# ML estimates

## BiAuHfTe$_{4}$ (P$\bar{3}$m1, no. 164)
ML-r2SCAN+rVV10 results
Drude plasma energy ħΩ_p: 0.61 eV

## CaCu$_{12}$Bi$_{3}$O$_{24}$ (R$\bar{3}$, no. 148)
ML-r2SCAN meta-GGA results
Drude plasma energy ħΩ_p: 1.22 eV

## Ti$_{2}$In$_{5}$Rh$_{6}$C$_{2}$N$_{5}$ (P$\bar{4}$2m, no. 111)
ML-r2SCAN meta-GGA results
Drude plasma energy ħΩ_p: 3.81 eV

## Ca$_{2}$RuZn$_{3}$Ge$_{4}$ (P$\bar{4}$m2, no. 115)
ML-r2SCAN meta-GGA results
Drude plasma energy ħΩ_p: 4.44 eV

## LaAu$_{2}$Si$_{2}$ (I4/mmm, no. 139)
ML-r2SCAN meta-GGA results
Drude plasma energy ħΩ_p: 4.95 eV

## SrY$_{4}$Mg$_{5}$ (P4/mmm, no. 123)
ML-r2SCAN meta-GGA results
Drude plasma energy ħΩ_p: 2.99 eV

## MnZnGe (I4/mmm)
ML-r2SCAN meta-GGA results
Drude plasma energy ħΩ_p: 4.19 eV

## Ca$_{2}$NiOsO$_{6}$ (P2$_{1}$/c, no. 14)
ML-r2SCAN+U results
Drude plasma energy ħΩ_p: 0.69 eV

## Nb6SiC3 (P21/m)
ML-r2SCAN meta-GGA results
Drude plasma energy ħΩ_p: 2.42 eV

## ZrCu$_{2}$ (I4/mmm, no. 139)
ML-r2SCAN meta-GGA results
Drude plasma energy ħΩ_p: 2.98 eV

## Zr2Sc4Zn5Au2O5 (I4/mmm)
ML-r2SCAN meta-GGA results
Drude plasma energy ħΩ_p: 3.46 eV

## Ag$_{6}$C$_{2}$PS$_{3}$ (C2/m, no. 12)
ML-r2SCAN meta-GGA results
Drude plasma energy ħΩ_p: 2.69 eV